A fitted model's guesses for known or invented materials (not first-principles results)

With ML-r2SCAN+rVV10, we obtain for the Li2HgSiTe4 (1 1 0) surface [I-42m] (from the bulk band edges) an ionization potential of 5.55 eV.

Calculations on the (101) surface of Ba2Si [Pnma] (from the bulk band edges) with ML-r²SCAN yield an ionization potential of 2.21 eV.

Calculations on the monazite-type YPO4 (0 1 0) surface (from the bulk band edges) with ML-r²SCAN yield an ionization potential of 7.81 eV.

Calculations on the Nd2Eu2CuAgS6 (0 1 3) surface [Pnma] (from the bulk band edges) with ML-HSE06 (remark: 4f levels left out) yield an ionization potential of 4.79 eV.

Calculations on the Zr2SnPbO8 (1 0 1) surface [P222] (from the bulk band edges) with ML-HSE06 yield an ionization potential of 7.94 eV.

Calculations on the (112) surface of Ag2SnTeSe2 [Cmc21] (from the bulk band edges) with ML-HSE06 yield an ionization potential of 5.65 eV.

Calculations on the BaZnO2 (1 0 1) surface [Pnma] (from the bulk band edges) with ML-r²SCAN yield an ionization potential of 4.00 eV.

Calculations on the SrBiO3 (1 1 1) surface [C2/m] (from the bulk band edges) with ML-HSE06 yield an ionization potential of 5.19 eV.